Estimated by a model fitted to DFT

polar orthorhombic HfO2, nearest-neighbour pair of the Ca-on-Hf substitution and N substituting for O | ML-HSE06 | equilibrium binding energy at the conduction band's bottom -0.67 eV
monoclinic ZrO2, iodine replacing an oxygen atom paired with antimony replacing a zirconium atom | ML-estimated HSE06 (remark: shallow levels aren't counted) | energy of the +5/+4 transition above the valence band top 0.03 eV
4H-SiC in P63mc, Lu_C substitution beside gallium in place of one silicon atom | estimated HSE06 | binding energy (positive if they attract) (Ga_Si(-1) + Lu_C(0) → Ga_Si–Lu_C(-1)) 0.43 eV
rhombohedral LaAlO3, Re_Al-Ti_Al pair | ML-estimated HSE06 (remark: shallow levels aren't counted) | position of the +3/+2 level above the VBM 2.9 eV
β-Si3N4, niobium on the silicon site beside aluminum in place of one silicon atom | ML-HSE06 | binding energy for Al_Si(-1) + Nb_Si(+1) → Al_Si–Nb_Si(0) 0.68 eV
ZB GaAs, Ga at an As site next to P substituting for As | ML-estimated HSE06 | binding energy of the pair in charge state 0 0.23 eV
θ-Al2O3, interstitial Au atom with charge +3 | ML-r2SCAN | migration barrier 1.17 eV
wurtzite BeO, Cr_int, q = +1 | ML-estimated r2SCAN | migration barrier 1.74 eV
β-Ga2O3, nearest-neighbor pair of a Sc_Ga substitution and silver in place of one gallium atom | estimated HSE06 (remark: shallow levels aren't counted) | transition level below conduction band (+2/+1) 4.03 eV
cubic BN, Hf on B's site next to W on B's site | surrogate HSE06 (remark: shallow levels aren't counted) | (+2/+1) level measured from the valence band maximum 3.35 eV
diamond cubic Si, nearest-neighbor pair of interstitial Mn and N in place of one Si atom | ML-estimated HSE06 (remark: shallow levels aren't counted) | transition level above valence band (+1/0) 0.54 eV
α-quartz GeO2, W substituting for Ge paired with a Li_i interstitial | estimated HSE06 (remark: shallow levels aren't counted) | ε(+1/-1) − E_V 4.78 eV
wurtzite AlN in P63mc, S_N substitution paired with Sn in place of one Al atom | surrogate HSE06 | stabilization energy of the pair in S_N(0) + Sn_Al(-1) → S_N–Sn_Al(-1) 1 eV
zinc-blende ZnS, Ta interstitial with charge +2 | ML-estimated r2SCAN | diffusion barrier 1.25 eV
HfZrO4 in Pc, Fe_Zr substitution next to a P atom occupying an O site, an ordered alloy | ML-predicted HSE06 | binding energy for Fe_Zr(-2) + P_O(-1) → Fe_Zr–P_O(-3) 0.25 eV